Machine-learning estimates for possibly hypothetical materials (not calculations):

Crystal, Symmetry, Method, States at Fermi level [per eV per atom]
orthorhombic ScRe, "Cmmm, orthorhombic", ML-GGA-PBEsol, 0.97
TiGa2Zr2Ru4Zn2Sb, I4/mmm, ML-r²SCAN, 0.308
Ba2ZnFeGe4Pd2, P1, ML-r²SCAN, 0.425
tetragonal Sc2Rh4GaGe, "P4/mmm, tetragonal", ML-r²SCAN, 0.503
monoclinic Sc4Ga6Bi5, "Pm, monoclinic", ML-r²SCAN, 0.343
hexagonal Rh6In2N, "P-6, hexagonal", ML-r²SCAN, 0.77
tetragonal Nb3MoMn2, "P4/mmm, tetragonal", ML-r²SCAN, 0.66
Ta2IrN, R3m, ML-r²SCAN, 0.484